Estimated by a model fitted to DFT

surrogate r²SCAN+rVV10 predicts that the In (101)/V2GaC (0001) interface has a work of separation of 3 J m⁻².
surrogate r²SCAN+rVV10 gives Fd-3m LiZn(111) on P63/mcm Nb5N6(0001) a work of separation of 2.7 J m⁻².